Source of all values: a machine-learned model estimating the named method's output, not calculations or measurements. Some random noise has been added.

Result for Mo at an interstitial site at the interface of IrSn2 (relaxed from COD 9009019) on Si(110) (remark: an idealized interface), ML-estimated r2SCAN level, interface segregation energy (referenced to the dopant inside the semiconductor, negative if the best interface site attracts it): -1.8 eV.
For a system consisting of the Bi-Fe pair (Bi_Ge–Fe_Ge) in diamond-cubic germanium (No. 227), the ML-estimated HSE06 Eb (positive = bound) for neutral defects is 1.6 eV.
Modelling the (Y_La + V_La) complex in rhombohedral LaAlO₃ with ML-estimated HSE06, one finds that the binding energy (positive if they attract) (between neutral defects) is -0.25 eV.
With ML-estimated HSE06, the E$_{bind}$ for neutral pair from neutral constituents (positive if bound) for the (H$_\text{Se}$ + Ni$_\text{i}$) complex in 2H-WSe$_{2}$ is about 1.0 eV.
Turning to a substitutional B atom at the Y/Si(111) interface (remark: an idealized interface), the ML-estimated r2SCAN segregation energy per dopant atom amounts to about -0.9 eV.
The ML-estimated HSE06 number for the binding energy (neutral pair relative to its separate neutral parts, positive if bound) of a single S vacancy adjacent to Co at a site normally held by Mo in ML MoS2 is about 2.9 eV.
The ML-estimated HSE06 value of the binding energy (positive if they attract) (between neutral defects) for Zn on Si's site next to interstitial Al in zinc-blende SiGe (F-43m, an ordered alloy) is 2.1 eV.
Modelling Ga on Si(001) with one C atom in an interstitial position at the interface (remark: an idealized interface) with ML-estimated r2SCAN, one finds that the minimum segregation energy (interface minus semiconductor interior, at the most favourable site) is about -1.7 eV.
The entry for Nb(Si)-H(Ge) in zincblende Si0.5Ge0.5 (an ordered alloy) records the ML-estimated HSE06 binding energy for neutral pair from neutral constituents (positive means attraction) as 3.0 eV.
As for the Va_Zn–Li_Zn center in zinc-blende ZnS (F-43m, No. 216), the pairing energy for neutral pair from neutral constituents (isolated defects minus complex) with ML-estimated HSE06 comes out at about 0.08 eV.
The ML-estimated HSE06 functional places the E_b (isolated defects minus complex) for neutral pair from neutral constituents for the (Va_Si–Co_Si) defect complex in zinc-blende SiC at about 1.2 eV.
Method: ML-estimated r2SCAN; property: dopant segregation energy (best interface site relative to the semiconductor interior, negative if the interface is preferred); structure: N on a host lattice site at the boundary between Ge(001) and a film of Mo3Si (remark: an idealized interface); value: -2.2 eV.
